# Neural-network predictions for materials that may not exist

ML-r2SCAN predicts that La3Y3Zn6Si2Ge8 (P3121) has a ΔE_f of -0.6 eV atom⁻¹.
ML-r2SCAN gives C4H4ON2S (P-1) an ion-clamped dielectric constant (r²SCAN) of 3.2.